# Output of a DFT surrogate (not calculations)

With ML-DD-RSH-CAM, we obtain for a missing Ag atom (VAg) in tetragonal ordered AgIn0.5Ga0.5Te2 [I-4] (remark: further charges may be stable) a (0/-) level relative to the valence band maximum of 0.02 eV.

Calculations on Pt on Zn's site in Zn2Si2As3P [C2] with ML-DD-RSH-CAM (remark: further charges may be stable) yield a (0/-) level relative to the valence band maximum of 1.03 eV.

Calculations on K replacing vanadium (K_{V}) in cubic VTaSiO7 [P2_13] with ML-DD-RSH-CAM (remark: further charges may be stable) yield a (0/-) level relative to the valence band maximum of 3.09 eV.

Calculations on interstitial H in ZnRh2Se4 [Fd-3m] with ML-HSE (remark: further charges may be stable) yield a (0/-) level relative to the valence band maximum of 1.08 eV.

With ML-r2SCAN with HSE06 band edges, we obtain for Ti replacing Al (TiAl) in triclinic Al2SiO5 [P-1] (remark: further charges may be stable) a (0/-) level relative to the valence band maximum of 6.28 eV.

With ML-HSE, we obtain for Sb on Bi's site in Bi2Se2S [R3m] (remark: further charges may be stable) a (0/-) level relative to the valence band maximum of 1.23 eV.

Calculations on F replacing O (FO) in trigonal GeO2 [P3_121] with ML-HSE (remark: further charges may be stable) yield a (0/-) level relative to the valence band maximum of 4.20 eV.

Calculations on a substitutional Nb atom (NbSi) in cubic Si [Fd-3m] with ML-r²SCAN (remark: further charges may be stable) yield a (0/-) level relative to the valence band maximum of 0.96 eV.

Calculations on Li on Hg's site in Mg2HgCdSe4 [I-42m] with ML-r2SCAN+rVV10 with HSE06 band edges (remark: further charges may be stable) yield a (0/-) level relative to the valence band maximum of 0.36 eV.

With ML-r2SCAN with HSE06 band edges, we obtain for a missing Ag atom (VAg) in triclinic Zr4Ag10O13 [P-1] (remark: further charges may be stable) a (0/-) level relative to the valence band maximum of 0.41 eV.

With ML-r2SCAN with HSE06 band edges, we obtain for Be replacing B (BeB) in tetragonal MgB2O4 [P4_2/mbc] (remark: further charges may be stable) a (0/-) level relative to the valence band maximum of 1.71 eV.

Calculations on Na replacing Ge (NaGe) in tetragonal InCuGeSe4 [I-4] with ML-HSE (remark: further charges may be stable) yield a (0/-) level relative to the valence band maximum of 0.47 eV.

Calculations on C on N's site in SiN2 [Pa-3] with ML-HSE (remark: further charges may be stable) yield a (0/-) level relative to the valence band maximum of 0.99 eV.

With ML-r2SCAN+rVV10 with HSE06 band edges, we obtain for a missing Ga atom (VGa) in monoclinic Ga3Se4 [P2] (remark: further charges may be stable) a (0/-) level relative to the valence band maximum of 0.46 eV.

Calculations on F replacing Te (FTe) in tetragonal Ga2TeS2 [I4_1md] with ML-HSE (remark: further charges may be stable) yield a (0/-) level relative to the valence band maximum of 1.60 eV.

With ML-DD-RSH-CAM, we obtain for Li on Sr's site in Sr3AlP3 [Cmce] (remark: further charges may be stable) a (0/-) level relative to the valence band maximum of 0.38 eV.